{"compound": "BiYP2Se6", "space_group": "R-3", "method": "ML-r2SCAN+rVV10", "ratio of bulk to shear moduli (K/G)": 1.88}
{"compound": "CaGeNa₂O₄", "space_group": "R3", "method": "ML-DFT-r2SCAN", "ratio of bulk to shear moduli (K/G)": 2.60}